These calculated values have been blurred a little, so none is exact

* monoclinic HfO2 (P21/c), N–Lu complex (NO–LuHf): approximate HSE06 (remark: the host may rearrange around Lu_Hf–N_O(+2); the host may rearrange around Lu_Hf–N_O(+1)) trap depth Ec − Et (+2/+1) 4.76 eV
* 3C-SiC, Sn interstitial migration, +4 charge state: approximate r2SCAN energy barrier for three-dimensional migration 4.76 eV
* 2H-MoS2, Cl–C complex (ClS–CS): approximate HSE06 trap depth Ec − Et (0/-1) 0.29 eV